- Gd$_3$YBr$_4$O$_4$ (001) surface (I4, #79): ML-r2SCAN+D4 ionization potential (IP) 7.5 eV
- BiFe(AsO4)2 (C2/m), (001) surface: ML-r2SCAN ionization potential (IP) 5.7 eV
- Ra$_2$CuInTe$_4$ (100) surface (I$\bar{4}$, #82): ML-r2SCAN ionization potential (IP) 4.7 eV
- Bi$_2$Al$_4$Se$_9$ (010) surface (Pbam, #55): ML-PBEsol ionization potential (IP) 5.6 eV